Machine-learning estimates, not calculations

| compound | functional | remark | work of separation [J/m2] |
|---|---|---|---|
| Sr<sub>2</sub>Nb<sub>5</sub>O<sub>9</sub>(001) (P4/mmm)/Ag(100) (Fm-3m) stack | estimated r2SCAN+rVV10 | - | 1.16 |
| Fm-3m ScSb(100) on P63/mmc BaNiO3(11-20) | estimated r2SCAN+rVV10 | this method failed a lab check: work of separation | 1.71 |
| Nb<sub>3</sub>S<sub>4</sub>(11-20) (P6<sub>3</sub>/m)/PbTe(100) (Fm-3m) stack | estimated r2SCAN+rVV10 | this method failed a lab check: work of separation | 0.35 |
| Li(110) (Im-3m)/Pd<sub>3</sub>Te<sub>2</sub>(010) (Cmcm) stack | estimated r2SCAN+rVV10 | - | 2.09 |
| ZrB<sub>12</sub>(111) (Fm-3m)/Pt<sub>2</sub>Te<sub>3</sub>(0001) (R-3m) stack | estimated r2SCAN+rVV10 | - | 1.02 |
| TiSi<sub>2</sub>(111) (Fddd)/Zr<sub>5</sub>Al<sub>3</sub>C(10-10) (P6<sub>3</sub>/mcm) stack | estimated r2SCAN+rVV10 | - | 2.9 |
| Fe<sub>3</sub>O<sub>4</sub>(111) (Fd-3m)/Hf(10-11) (P6<sub>3</sub>/mmc) stack | estimated r2SCAN+rVV10 | - | 3.37 |
| HoTl(100) (Pm-3m)/LaCuOSe(102) (P4/nmm) stack | estimated r2SCAN+rVV10 | this method failed a lab check: work of separation | 2 |